{"compound": "monoclinic Ti8MoS6Sb2", "space_group": "Cm, #8", "method": "ML-PBEsol", "shear modulus [GPa]": 66}
{"compound": "orthorhombic V2O5", "space_group": "Pnma, #62", "system": "substitutional silicon on the vanadium site", "method": "ML-HSE06", "remark": "further charges may be stable", "ε(0/−1) − E_v [eV]": 2.05}
{"compound": "orthorhombic V4RuIr3", "space_group": "Pmc21, #26", "method": "ML-r²SCAN", "shear modulus [GPa]": 119}
{"compound": "orthorhombic Pb2CO4", "space_group": "Aea2, #41", "method": "ML-HSE06", "estimated band gap [eV]": 4.03}
{"compound": "Ta0.46Si0.46Ti0.08O1.76N0.31 glass", "method": "an ML model of a learned potential", "density [g/cm3]": 4.76}
{"compound": "amorphous Sc0.7Si0.3O1.65/3C-SiC gate stack", "method": "ML-r2SCAN with hybrid band edges", "remark": "a learned potential made the glass; this method failed a lab check", "ΔE_c (Sc0.7Si0.3O1.65 relative to 3C-SiC) [eV]": 2.89}
{"compound": "tetragonal CaZr4N5", "space_group": "I4/m, #87", "method": "ML-r²SCAN", "estimated band gap [eV]": 0.00}
{"compound": "orthorhombic Sr4Sc3Si2Sb2O18", "space_group": "Fdd2, #43", "method": "ML-HSE06", "high-frequency dielectric constant ε_∞": 3.61}